Calculated results with some random noise added

monoclinic hafnium(IV) oxide (No. 14), pair made of the fluorine interstitial and oxygen-site carbon by approximate hybrid DFT (HSE06) (remark: C_O–F_i(+1) can rearrange into a lower defect; C_O–F_i can rearrange into a lower defect; F_i can rearrange into a lower defect) → binding energy (positive if they attract) (C_O(+2) + F_i(-1) → C_O–F_i(+1)) 2.74 eV
c-elemental silicon, pair made of the hydrogen interstitial and a zinc substitutional by approximate hybrid DFT (HSE06) (remark: at or just beyond a band edge in HSE06) → transition level above valence band (+1/0) -0.14 eV
h-boron nitride (No. 194), pair made of boron-site silicon and boron-site magnesium by approximate hybrid DFT (HSE06) → binding energy (positive if they attract) (Mg_B(0) + Si_B(+1) → Mg_B–Si_B(+1)) 1.14 eV
4H-carborundum (No. 186), pair made of silicon-site beryllium and carbon-site boron by approximate hybrid DFT (HSE06) (remark: B_C–Be_Si can rearrange into a lower defect) → transition level below conduction band (-2/-3) 0.1 eV
zinc-blende ZnTe (No. 216), migration of the Be_Zn–V_Zn pair, q = -2 by approximate DFT (r2SCAN) → migration barrier (in all three dimensions) 1.08 eV
ordered Hf0.5Zr0.5O2 (No. 7), pair made of hafnium-site strontium and hafnium-site lanthanum, compositionally ordered alloy by approximate hybrid DFT (HSE06) (remark: the host may rearrange around La_Hf–Sr_Hf(+2); the host may rearrange around La_Hf(+2); the host may rearrange around Sr_Hf(+2)) → binding energy (positive if they attract) (Fermi level at the host's own trapped hole's level) -0.13 eV
wurtzite gallium mononitride, pair made of the beryllium interstitial and gallium-site boron by approximate hybrid DFT (HSE06) → transition level above valence band (+2/0) 3.32 eV
rock-salt magnesium monoxide (No. 225), migration of the Ga_Mg–V_Mg pair, q = -1 by approximate hybrid DFT (HSE06) → migration barrier (in all three dimensions) 2.57 eV
wurtzite AlN (P63mc), Ga on Al's site next to Y on Al's site by approximate hybrid DFT (HSE06) → transition level above valence band (+1/0) 0.15 eV
alpha-Al2O3 (R-3c), Ge on Al's site next to Si on Al's site by approximate hybrid DFT (HSE06) → binding energy (positive if they attract) (between neutral defects) 3.45 eV
zinc-blende aluminium arsenide (No. 216), gallium hopping between interstitial positions, q = +1 by approximate DFT (r2SCAN) → migration barrier (in all three dimensions) 1.34 eV
rutile germanium(IV) oxide (No. 136), pair made of an oxygen vacancy and germanium-site aluminum by approximate hybrid DFT (HSE06) → binding energy (positive if they attract) (Fermi level at the valence band's top) 0.79 eV
low quartz (silicon(IV) oxide), pair made of an oxygen self-interstitial and silicon-site zirconium by approximate hybrid DFT (HSE06) → binding energy (positive if they attract) (Zr_Si(0) + O_i(0) → Zr_Si–O_i(0)) 0.14 eV
bixbyite scandium sesquioxide (No. 206), copper hopping between interstitial positions, q = +1 by approximate hybrid DFT (HSE06) → migration barrier (in all three dimensions) 0.44 eV
wurtzite zinc monoxide (No. 186), pair made of zinc-site magnesium and zinc-site silver by approximate hybrid DFT (HSE06) → binding energy (positive if they attract) (Ag_Zn(-1) + Mg_Zn(0) → Ag_Zn–Mg_Zn(-1)) 0.04 eV
fluorite-type calcium difluoride (No. 225), platinum hopping between interstitial positions, q = 0 by approximate hybrid DFT (HSE06) → migration barrier (in all three dimensions) 0.63 eV